Learned estimates of DFT results (not simulated directly):

With an ML model of a dielectric-dependent hybrid + spin-orbit coupling, we obtain for NaSbO3/KTa0.75Sb0.25O3 on CaHfO3(001) (remark: this method failed a lab check) an electron barrier from the first layer into the second of 1.44 eV.
Calculations on the β-Al0.75In0.25GaO3–β-Al1.5Ga0.5O3 heterointerface, coherently strained to (−201)-oriented β-Al1.5In0.5O3 with an ML model of a dielectric-dependent hybrid + spin-orbit coupling (remark: this method failed a lab check) yield an electron barrier from the first layer into the second of 0.65 eV.